Estimated by a model fitted to DFT

Task: estimate the ML-r2SCAN+rVV10 result for R3m Sb2TeSe2 (0001) with a P21/m V2O5 (001) overlayer.
Answer: W_sep 0.3 J/m²

Q: What does ML-r2SCAN+rVV10 give for C2/m Pt3Si (110) with a Pnma Cr3C (001) overlayer?
A: The W_sep is 5.1 J/m².

Task: estimate the ML-r2SCAN+rVV10 result for P21/m Pt6Si5(001) on Fm-3m LiI(111) (remark: this method failed a lab check: work of separation).
Answer: W_sep 0.6 J/m²

Q: What does ML-r2SCAN+rVV10 give for Pm-3m CoAl(100) on Cmcm Sr2Ta2O7(010) (remark: this method failed a lab check: work of separation)?
A: The W_sep is 1.6 J/m².

Task: estimate the ML-r2SCAN+rVV10 result for P4/mmm MnPt(001) on P4/nmm SrTiN2(001) (remark: this method failed a lab check: work of separation).
Answer: W_sep 1.6 J/m²

Task: estimate the ML-r2SCAN+rVV10 result for R-3m B13C2 (01-12) with a Fddd TiGe2 (010) overlayer.
Answer: W_sep 2.9 J/m²

Task: estimate the ML-r2SCAN+rVV10 result for Pm-3m Cu3Au(110) on 6H SiC(10-10) (remark: this method failed a lab check: work of separation).
Answer: W_sep 3 J/m²

Task: estimate the ML-r2SCAN+rVV10 result for R3c ZnSnO3 (11-20) with a Pmmn RuB2 (110) overlayer (remark: this method failed a lab check: work of separation).
Answer: W_sep 2.4 J/m²

Q: What does ML-r2SCAN+rVV10 give for Pnnm NiSb2 (010) with a Fd-3m LaMg2 (110) overlayer?
A: The W_sep is 2.1 J/m².

Q: What does ML-r2SCAN+rVV10 give for Fm-3m KH (110) with a P42/mnm ZnF2 (100) overlayer?
A: The W_sep is 0.6 J/m².

Task: estimate the ML-r2SCAN+rVV10 result for R-3c NdAlO3 (01-12) with a Pnma GeSe (001) overlayer.
Answer: W_sep 1 J/m²

Q: What does ML-r2SCAN+rVV10 give for Pm-3m TbMg(100) on Pm-3m ScPd3(110)?
A: The W_sep is 3.8 J/m².

Task: estimate the ML-r2SCAN+rVV10 result for I4/mmm Ba2ZnN2 (101) with a P6/mmm LaZn5 (11-21) overlayer (remark: this method failed a lab check: work of separation).
Answer: W_sep 1.3 J/m²

Task: estimate the ML-r2SCAN+rVV10 result for F-43m ZnSe (110) with a Pm-3n V3Ge (110) overlayer (remark: this method failed a lab check: work of separation).
Answer: W_sep 2.6 J/m²

Q: What does ML-r2SCAN+rVV10 give for Pnma Pt2Ge3 (201) with an Im-3m Nb (110) overlayer?
A: The W_sep is 3.7 J/m².

Task: estimate the ML-r2SCAN+rVV10 result for the Al3Sc (111)/fluorite-type CdF2 (110) interface (remark: this method failed a lab check: a work of adhesion's change between two substrates).
Answer: W_sep 1.5 J/m²